ML-r2SCAN+rVV10 gives glassy Ga30.5Zn11.9O57.6 (remark: a learned potential made the glass) a density of 5.25 g/cm³. ML-r2SCAN+rVV10 predicts that glassy Y31Zr12.1O29.6N27.3 (remark: a learned potential made the glass) has a density of 5.16 g/cm³. ML-r2SCAN+rVV10 gives glassy Mg22Ti18.7O59.3 (remark: a learned potential made the glass) a density of 3.55 g/cm³. ML-r2SCAN+rVV10 predicts that amorphous Al39Si39C12Ca10 oxynitride with 48% N (remark: a learned potential made the glass) has a density of 2.99 g/cm³. ML-DFT (r2SCAN) gives amorphous Ni40W34Ta18P8 (remark: a learned potential made the glass) a density of 14.59 g/cm³. ML-r2SCAN+rVV10 gives amorphous Si38Ca33Ti29 oxide (remark: a learned potential made the glass) a density of 3.03 g/cm³. ML-DFT (r2SCAN) gives amorphous titanium-zirconium-boron (42 at.% Ti, 38 at.% Zr and 20 at.% B) (remark: a learned potential made the glass) a density of 5.47 g/cm³. ML-r2SCAN+rVV10 gives glassy germanium-silicon-tellurium (6 at.% Ge, 27 at.% Si and 67 at.% Te) (remark: a learned potential made the glass) a density of 4.53 g/cm³. ML-r2SCAN+rVV10 predicts that amorphous Fe75Ge12Pb10Ti3 oxide (remark: a learned potential made the glass) has a density of 5.44 g/cm³. ML-r2SCAN+rVV10 predicts that amorphous Bi56Ga36Te8 oxide (remark: a learned potential made the glass) has a density of 7.22 g/cm³. ML-DFT (r2SCAN) gives amorphous Fe56Ni26Zr18 (remark: a learned potential made the glass) a density of 7.75 g/cm³. ML-r2SCAN+rVV10 gives amorphous In64Ge17Sn16Zn3 oxide (remark: a learned potential made the glass) a density of 6.43 g/cm³. ML-r2SCAN+rVV10 gives glassy Si35.6O50.9N13.5 (remark: a learned potential made the glass) a density of 2.43 g/cm³. ML-r2SCAN+rVV10 gives amorphous As31Ge8Sb5Se56 (remark: a learned potential made the glass) a density of 4.46 g/cm³. ML-r2SCAN+rVV10 gives amorphous Fe80Mg20 oxynitride with 68% N (remark: a learned potential made the glass) a density of 4.90 g/cm³. ML-r2SCAN+rVV10 gives glassy Ta14.5Hf11.1Si5.3O69.1 (remark: a learned potential made the glass) a density of 7.22 g/cm³.